A fitted model's guesses for known or invented materials:

Crystal; Space group; Functional; Refractive index at 589 nm
orthorhombic Li(TeO3)Cl; Pnma; ML-r²SCAN shifted to the HSE06 gap; 1.91
KMgGaSb2; C2/m; ML-r²SCAN+rVV10 shifted to the HSE06 gap; 3.60
monoclinic CsNaFe2Se4; Cc; ML-r²SCAN+rVV10 shifted to the HSE06 gap; 2.86
orthorhombic Ba2PbO3; Immm; ML-r²SCAN shifted to the HSE06 gap with spin–orbit coupling; 2.42
triclinic Mn3ZnPb2(NbO4)6; P1; ML-r²SCAN+U shifted to the HSE06 gap; 2.39
rhombohedral Sm2MgTiO6; R-3; ML-r²SCAN shifted to the HSE06 gap; 2.13
GdPS4; I41/acd; ML-r²SCAN shifted to the HSE06 gap; 2.46
triclinic KTlFe2Br8; P-1; ML-r²SCAN+U+rVV10 shifted to the HSE06 gap; 2.07